Machine-learning estimates, not calculations

Task: estimate the ML-HSE06 result for the Fe_i-Ni_i complex in diamond cubic Si (remark: shallow levels aren't counted).
Answer: transition level above valence band (+1/0) 0.74 eV

Q: What does ML-predicted HSE06 give for interstitial Mn atoms with charge +4 in GeO2 (space group P3121) (α-quartz)?
A: The migration barrier is 0.82 eV.

Task: estimate the ML-predicted HSE06 result for the +2 state of the Pd interstitial in WS2 (bulk 2H).
Answer: kinetic barrier to long-range diffusion 1.1 eV

Q: What does ML-r2SCAN give for Ru migration by the vacancy mechanism in SiC (space group F-43m) (3C, on C's site, paired with a vacancy of C, charge -2)?
A: The rate-limiting migration barrier is 4.7 eV.